Properties predicted by machine learning for materials that may not exist

Calculations on amorphous Ga11Ge7Te50Se32 with ML-r2SCAN with HSE06's shift (remark: a learned potential made the glass; this method failed a lab check) yield a predicted Tauc band gap of 0.77 eV.

Calculations on amorphous Al56Si24Ga20 oxide with ML-r2SCAN with HSE06's shift (remark: a learned potential made the glass; this method failed a lab check) yield a predicted Tauc band gap of 4.92 eV.

Calculations on amorphous In28Ge35As5Te32 with ML-r2SCAN with HSE06's shift (remark: a learned potential made the glass; this method failed a lab check) yield a predicted Tauc band gap of 0.27 eV.

With ML-r2SCAN with HSE06's shift, we obtain for amorphous Ta60Ge25Co15 oxide (remark: a learned potential made the glass; this method failed a lab check) a predicted Tauc band gap of 4.72 eV.

With ML-r2SCAN with HSE06's shift, we obtain for amorphous (ZnO)0.702(TeO2)0.251(Y2O3)0.047 (remark: a learned potential made the glass; this method failed a lab check) a predicted Tauc band gap of 3.27 eV.

With ML-r2SCAN with HSE06's shift, we obtain for amorphous (Nb2O5)0.331(WO3)0.462(La2O3)0.208 (remark: a learned potential made the glass; this method failed a lab check) a predicted Tauc band gap of 4.30 eV.

With ML-r2SCAN with HSE06's shift, we obtain for amorphous Nb8Si15Te77 (remark: a learned potential made the glass; this method failed a lab check) a predicted Tauc band gap of 0.82 eV.

With ML-r2SCAN with HSE06's shift, we obtain for amorphous Ca64Si36 oxynitride with 16% N (remark: a learned potential made the glass; this method failed a lab check) a predicted Tauc band gap of 4.74 eV.

With ML-r2SCAN with HSE06's shift, we obtain for amorphous Ge17P7Te51S25 (remark: a learned potential made the glass; this method failed a lab check) a predicted Tauc band gap of 0.81 eV.

Calculations on amorphous (Al2O3)0.325(HfO2)0.49(SiO2)0.185 with ML-r2SCAN with HSE06's shift (remark: a learned potential made the glass; this method failed a lab check) yield a predicted Tauc band gap of 5.90 eV.

Calculations on amorphous (TiO2)0.541(Ta2O5)0.176(ZrO2)0.282 with ML-r2SCAN with HSE06's shift (remark: a learned potential made the glass; this method failed a lab check) yield a predicted Tauc band gap of 4.25 eV.

Calculations on amorphous Hf0.76Al0.19Ge0.05O0.913N0.661 with ML-r2SCAN with HSE06's shift (remark: a learned potential made the glass; this method failed a lab check) yield a predicted Tauc band gap of 3.53 eV.

With ML-r2SCAN with HSE06's shift, we obtain for amorphous Sb34Ge13Te53 (remark: a learned potential made the glass; this method failed a lab check) a predicted Tauc band gap of 0.56 eV.

With ML-r2SCAN with HSE06's shift, we obtain for amorphous (GeO2)0.45(TiO2)0.43(ZrO2)0.12 (remark: a learned potential made the glass; this method failed a lab check) a predicted Tauc band gap of 4.45 eV.

With ML-r2SCAN with HSE06's shift, we obtain for amorphous (MgO)0.895(Al2O3)0.105 (remark: a learned potential made the glass; this method failed a lab check) a predicted Tauc band gap of 4.37 eV.

Calculations on amorphous (B2O3)0.504(TiO2)0.271(SnO2)0.12(CaO)0.105 with ML-r2SCAN with HSE06's shift (remark: a learned potential made the glass; this method failed a lab check) yield a predicted Tauc band gap of 4.48 eV.

With ML-r2SCAN with HSE06's shift, we obtain for amorphous (SiO2)0.37(HfO2)0.33(MgO)0.2(TiO2)0.1 (remark: a learned potential made the glass; this method failed a lab check) a predicted Tauc band gap of 4.50 eV.

Calculations on amorphous (B2O3)0.53(Al2O3)0.47 with ML-r2SCAN with HSE06's shift (remark: a learned potential made the glass; this method failed a lab check) yield a predicted Tauc band gap of 6.80 eV.

With ML-r2SCAN with HSE06's shift, we obtain for amorphous (Bi2O3)0.482(Al2O3)0.304(SiO2)0.214 (remark: a learned potential made the glass; this method failed a lab check) a predicted Tauc band gap of 3.63 eV.

With ML-r2SCAN with HSE06's shift, we obtain for amorphous La55Fe45 oxide (remark: a learned potential made the glass; this method failed a lab check) a predicted Tauc band gap of 4.36 eV.

Calculations on amorphous (Ta2O5)0.678(SiO2)0.261(Bi2O3)0.061 with ML-r2SCAN with HSE06's shift (remark: a learned potential made the glass; this method failed a lab check) yield a predicted Tauc band gap of 4.68 eV.

Calculations on amorphous Ge15Te57Se28 with ML-r2SCAN with HSE06's shift (remark: a learned potential made the glass; this method failed a lab check) yield a predicted Tauc band gap of 0.80 eV.

With ML-r2SCAN with HSE06's shift, we obtain for amorphous Si0.59Ca0.28Al0.13O1.266N0.259 (remark: a learned potential made the glass; this method failed a lab check) a predicted Tauc band gap of 5.73 eV.

With ML-r2SCAN with HSE06's shift, we obtain for amorphous Si63Mg20Co17 oxide (remark: a learned potential made the glass; this method failed a lab check) a predicted Tauc band gap of 4.74 eV.